amorphous Al75Si14Y11 oxide by ML-r²SCAN+rVV10 (remark: a learned potential made the glass) -> formation energy per atom (E_form) -3.26 eV per atom
Ti2BBi (Pmmn) by ML-r²SCAN+rVV10 -> G-modulus 40.9 GPa
Ti2AlC/AlGaN2 (000-1) Schottky contact by ML-r²SCAN with HSE06 band edges (remark: this method failed a lab check) -> n-SBH 0.86 eV
RhO2/ZnO (10-10) Schottky contact by ML-DFT-r2SCAN -> specific interfacial energy 1.48 J/m²
magnesium monosulfide (MgS) (R3m, #160), nitrogen on the sulfur site (N_S) by ML-DD-RSH-CAM (remark: further charges may be stable) -> (0/1-) charge transition level above the VBM 2.09 eV
monolayer ZrS3 on PdBi2 by ML-r²SCAN+rVV10 -> energy per unit area to separate the interface into unrelaxed slabs 0.36 J/m²
interface between Be (0001) and NaTaO3 (001) by ML-r²SCAN+rVV10 with HSE06 band edges -> n-SBH 0.10 eV
amorphous zinc gallium indium oxide (Ga/(Zn+Ga+In) = 0.29, In/(Zn+Ga+In) = 0.25) by ML-r²SCAN+rVV10 (remark: a learned potential made the glass) -> formation energy per atom (E_form) -1.74 eV per atom
amorphous silicon lanthanum scandium oxynitride (Si0.62La0.21Sc0.17O1.316N0.329) by ML-DFT-HSE06 (remark: a learned potential made the glass) -> estimated E_g (with band tails) 4.60 eV
Ba2B4Se13 (P21/c, #14), phosphorus on the selenium site (P_Se), in the growth regime where the defect forms most readily by ML-r²SCAN with HSE06 band edges (remark: further charges may be stable) -> defect formation energy at mid-gap 1.38 eV
amorphous SiO2/HfO2 with an oxide layer of 50% Ba and 50% La by ML-DFT-r2SCAN (remark: a learned potential made the glass; this method failed a lab check; the HfO2 is largely crystalline) -> change in threshold voltage -1.063 V
PdIn/ZnO (000-1) Schottky contact by ML-r²SCAN with HSE06 band edges (remark: this method failed a lab check) -> n-SBH 0.43 eV
In0.0625Al0.8125Ga0.125As/AlAs on InP(001) by ML-HSE06 + SOC (remark: this method failed a lab check) -> valence band offset E_v(In0.0625Al0.8125Ga0.125As) − E_v(AlAs) 0.10 eV
Ca2NiZn3Ga4 (P-4m2, #115) by ML-DFT-r2SCAN -> G-modulus 29.9 GPa
Sr3Th2Sn3GeO15 (C2/c, #15) by ML-r²SCANh -> static dielectric constant ε_0 16.1
monolayer WSSe (S side down) on AuIn2(111) by ML-r²SCAN+rVV10 -> energy per unit area to separate the interface into unrelaxed slabs 0.42 J/m²